Machine-learning estimates, not calculations

1. ferroelectric orthorhombic HfO2, tungsten–vacancy complex (W(Hf)–Vac(Hf)): ML-estimated hybrid DFT (HSE06) (remark: shallow levels aren't counted) transition level above valence band (+1/0) 1.54 eV
2. 4H-SiC (#186), vacancy-assisted diffusion of substitutional nitrogen on carbon sites, charge state 0: surrogate DFT (r2SCAN) migration barrier 3.8 eV
3. diamond cubic Si (Fd-3m), interstitial F next to interstitial Si: ML-estimated hybrid DFT (HSE06) (remark: shallow levels aren't counted) transition level above valence band (+1/-1) 0.96 eV
4. monoclinic ZrO2 (#14), molybdenum diffusing interstitially, charge state +1: estimated DFT (r2SCAN) migration barrier 2.84 eV
5. beta-Ga2O3 (#12), silicon–iron complex (Si(Ga)–Fe(i)): ML-estimated hybrid DFT (HSE06) binding energy (positive if they attract) (Fermi level at mid-gap) -0.51 eV
6. alpha-quartz GeO2, niobium–phosphorus complex (Nb(Ge)–P(O)): surrogate hybrid DFT (HSE06) (remark: shallow levels aren't counted) transition level above valence band (0/-1) 5.33 eV
7. bixbyite Sc2O3 (#206), vacancy-assisted diffusion of substitutional yttrium on scandium sites, charge state -3: surrogate hybrid DFT (HSE06) migration barrier 2.77 eV
8. hexagonal La2O3 (#164), vacancy-assisted diffusion of substitutional copper on lanthanum sites, charge state -4: surrogate hybrid DFT (HSE06) migration barrier 1.55 eV
9. Si2N2O (Cmc21), F on N's site next to Mo on Si's site: ML-predicted hybrid DFT (HSE06) binding energy (positive if they attract) (F_N(+2) + Mo_Si(0) → F_N–Mo_Si(+2)) 0.84 eV
10. alpha-quartz SiO2 (#154), strontium–iron complex (Sr(Si)–Fe(i)): estimated hybrid DFT (HSE06) binding energy (positive if they attract) (Sr_Si(-2) + Fe_i(0) → Sr_Si–Fe_i(-2)) 0.7 eV
11. monoclinic InGaZnO4 (#10), oxygen–vacancy complex (O(In)–Vac(Ga)), an ordered alloy: ML-estimated hybrid DFT (HSE06) binding energy (positive if they attract) (O_In(+1) + v_Ga(0) → O_In–v_Ga(+1)) 0.81 eV
12. ZnO, silicon–lithium complex (Si(O)–Li(i)): ML-estimated hybrid DFT (HSE06) binding energy (positive if they attract) (Si_O(+2) + Li_i(+1) → Si_O–Li_i(+3)) -0.36 eV
13. bulk 2H-WSe2 (#194), chromium diffusing interstitially, charge state 0: ML-predicted DFT (r2SCAN) migration barrier 1.2 eV
14. bixbyite In2O3, arsenic–vacancy complex (As(O)–Vac(O)): estimated hybrid DFT (HSE06) (remark: shallow levels aren't counted) transition level above valence band (+5/+3) 0.95 eV
15. α-Al2O3, lutetium–tin complex (Lu(Al)–Sn(Al)): ML-hybrid DFT (HSE06) binding energy (positive if they attract) (Lu_Al(0) + Sn_Al(+1) → Lu_Al–Sn_Al(+1)) 0.09 eV
16. β-Si3N4, zirconium–hydrogen complex (Zr(Si)–H(i)): ML-estimated hybrid DFT (HSE06) binding energy (positive if they attract) (Fermi level at mid-gap) 0.31 eV
17. AlN, magnesium–nitrogen complex (Mg(Al)–N(i)): ML-hybrid DFT (HSE06) binding energy (positive if they attract) (Mg_Al(-1) + N_i(-1) → Mg_Al–N_i(-2)) -0.37 eV
18. GaN (P63mc), Ta migration by the interstitial mechanism, wurtzite, charge +1: ML-predicted hybrid DFT (HSE06) migration barrier 1.45 eV
19. CdTe, gallium–silicon complex (Ga(Cd)–Si(Cd)): ML-predicted hybrid DFT (HSE06) (remark: shallow levels aren't counted) transition level above valence band (+3/+1) 1.04 eV
20. anatase TiO2 (#141), silver–beryllium complex (Ag(Ti)–Be(i)): ML-predicted hybrid DFT (HSE06) binding energy (positive if they attract) (Ag_Ti(-3) + Be_i(+2) → Ag_Ti–Be_i(-1)) 0.99 eV
21. cubic Y2O3 (Ia-3), C on O's site next to interstitial O: surrogate hybrid DFT (HSE06) binding energy (positive if they attract) (C_O(+2) + O_i(-2) → C_O–O_i(0)) 3.16 eV
22. cubic C (#227), nitrogen–fluorine complex (N(C)–F(i)): ML-predicted hybrid DFT (HSE06) binding energy (positive if they attract) (N_C(+1) + F_i(-1) → N_C–F_i(0)) 2.24 eV
23. InP, sulfur–titanium complex (S(P)–Ti(In)): ML-predicted hybrid DFT (HSE06) (remark: shallow levels aren't counted) transition level above valence band (+2/+1) 0.4 eV
24. HfSiO4 (I41/amd), Fe on Hf's site next to Mo on Hf's site: ML-estimated hybrid DFT (HSE06) binding energy (positive if they attract) (Fe_Hf(+1) + Mo_Hf(+2) → Fe_Hf–Mo_Hf(+3)) -0.86 eV
25. ZnSe, tungsten–oxygen complex (W(Zn)–O(i)): ML-hybrid DFT (HSE06) (remark: shallow levels aren't counted) transition level below conduction band (0/-1) 0.06 eV
26. h-BN (#194), arsenic–tungsten complex (As(B)–W(B)): ML-estimated hybrid DFT (HSE06) binding energy (positive if they attract) (between neutral defects) 0.97 eV
27. ZnTe, tin diffusing interstitially, charge state 0: surrogate DFT (r2SCAN) migration barrier 0.66 eV
28. ordered ferroelectric Hf0.5Zr0.5O2 (#7), boron diffusing interstitially, charge state +1: ML-predicted DFT (r2SCAN) migration barrier 1.24 eV
29. Ge (Fd-3m), Mo migration by the interstitial mechanism, diamond-cubic, charge +2: estimated hybrid DFT (HSE06) migration barrier 1.17 eV
30. GaAs (F-43m), W migration by the interstitial mechanism, zinc-blende, charge +2: estimated DFT (r2SCAN) migration barrier 1.37 eV
31. 2H-MoS2 (P63/mmc), C on S's site next to Si on Mo's site: ML-predicted hybrid DFT (HSE06) binding energy (positive if they attract) (Fermi level at the valence band's top) 0.81 eV